Neither calculated nor measured, every value below is a machine-learned model's estimate of what the named method would find. Some random noise has been added.

The ML-r2SCAN number for the segregation energy (energy change on moving the dopant from inside the semiconductor to its most stable interface site) of interstitial Pt in the interfacial region of IrGe/Si(111) (remark: an idealized interface) is -1.5 eV.
Using ML-HSE06, we find that the neutral-pair binding energy (positive when the pair is more stable than its separate neutral parts) for the nearest-neighbour configuration of the W interstitial and an extra Au atom between lattice sites in SiGe, ordered as zinc blende (the real alloy is random) is about 0.7 eV.
The predicted interfacial work of separation for Cr(110) on HfO2(111) (baddeleyite structure) with 8.2e14 Mg atoms per square centimetre where the two meet (remark: this method failed a lab check: a work of adhesion's change between two substrates), using ML-r2SCAN+rVV10, is about 1.49 J/m².
Going by ML-r2SCAN+rVV10, the separation energy per unit area (after relaxation, impurity kept on the side that minimizes the energy) for the Ta(110)/wurtzite-type AlN(11-20) stack with a sheet density of 1.2e15 B atoms per cm² between the layers (remark: this method failed its lab check) should be 2.4 J/m².
System: a pair of adjacent defects in Si (Fd-3m) comprising the Zr-on-Si substitution and substitutional Sn; functional: ML-HSE06; neutral complex binding energy: about 1.0 eV.
If you need the binding energy (drop in energy from two distant neutral defects to one neutral pair) for Y2O3 (Ia-3) with Cl at an interstitial site sitting right next to Cu at an interstitial site, ML-HSE06 gives 4.1 eV.
Our ML-HSE06 estimate of the pair binding strength (energy by which the neutral pair lies below its separate neutral constituents) for one Ni atom in place of a host La atom directly beside Ni at an interstitial site in La2O3 (P-3m1) is 2.42 eV.
